Surrogate-model predictions

When Fd-3m Bi2Ru2O7(110) on R-3m CdCN2(01-12) is calculated with ML-r2SCAN+rVV10 (remark: this method failed a lab check: work of separation), the ideal work of separation is 1.31 J m⁻².
We ran ML-r2SCAN+rVV10 on Fm-3m TiC(100) on C2/m HgCdO2(11-1) (remark: this method failed a lab check: work of separation) and found that its ideal work of separation is 1.21 J m⁻².